| Crystal | Method | Unrelaxed work of separation [J/m²] |
|---|---|---|
| GeSe monolayer contacted by NbN(100) | ML-r²SCAN+rVV10 | 1.6 |